| Formula | Space group | Case | Method | Remark | Result |
|---|---|---|---|---|---|
| CaPtSn₃(100) slab | #107 | - | ML-r2SCAN | - | E_vac − E_F 4.03 eV |
| amorphous (Ta₂O₅)₀.₈₀₂(TiO₂)₀.₁₉₈ | - | - | ML-r2SCAN with HSE06's shift | a learned potential made the glass; this method failed a lab check | predicted E_Tauc 4.52 eV |
| Mg₃As₂ | #82 | rhodium-for-arsenic substitution (Rh(As)) | ML-HSE06 | further charges may be stable | E(0/-1) - E_VBM 1.07 eV |
| Fm-3m NaBr(100) on P63/mcm Hf5Al3N(10-10) | - | - | ML-r2SCAN+rVV10 | this method failed a lab check | work of separation per unit area 0.54 J m-2 |
| amorphous (WO₃)₀.₆₅(TeO₂)₀.₃₅ | - | - | ML-r2SCAN+rVV10 | a learned potential made the glass | mass density (ρ) 5.89 g/cc |
| amorphous Ge₈As₂₇Sb₂₈Se₃₇ | - | - | ML-r2SCAN+D3 | a learned potential made the glass | energy of formation -0.04 eV atom⁻¹ |
| HgCdTe₂ | #31 | lithium-for-mercury substitution (Li(Hg)) | ML-DD-RSH-CAM | further charges may be stable | E(0/-1) - E_VBM 0.00 eV |
| Ca₃Zr₇Ga₂Ge₃C₆ | #164 | - | ML-r2SCAN | - | compression modulus 112 GPa |